Rough figures, taken from calculations and perturbed at random

[approximate HSE06] 4H-SiC, nearest-neighbour configuration of the F-on-C substitution and one B atom in place of a host C atom: binding energy of the complex formed via B_C(-1) + F_C(+3) → B_C–F_C(+2) = 1.55 eV
[approximate HSE06] wurtzite GaN, 1NN complex of F substituting for N with one F atom in place of a host N atom: binding energy (positive if they attract) (Fermi level at the valence band's top) = -1.85 eV
[approximate HSE06] polar orthorhombic HfO2, oxygen vacancy beside silicon at a hafnium site: binding energy (positive if they attract) (Si_Hf(0) + v_O(0) → Si_Hf–v_O(0)) = 0.56 eV
[approximate HSE06] wurtzite AlN, Si on the Al site next to a vacant Al site (remark: v_Al can rearrange into a lower defect): binding energy with the Fermi level at the conduction band's bottom = 1.84 eV